Output of a DFT surrogate for real and hypothetical materials (not calculations)

## As$_{2}$Ga$_{3}$O$_{2}$Sr (No. 186), V$_{Sr}$ (q = 0) center, in the strontium-rich limit
ML-DFT (r2SCAN) results
formation energy: 4.97 eV

## Mn$_{5}$Sn$_{3}$ (No. 193), V$_{Mn}$ (q = 0) center, in the manganese-rich limit
ML-DFT (r2SCAN) results
formation energy: 0.44 eV

## Ag$_{4}$CuS (No. 123), V$_{Cu}$ (q = 0) center, in the copper-rich limit
ML-DFT (r2SCAN) results
formation energy: 0.25 eV

## O$_{7}$PSnV (No. 2), v$_{Sn}$ (q = 0) center, in the tin-rich limit
ML-r2SCAN+rVV10 results
formation energy: 10.71 eV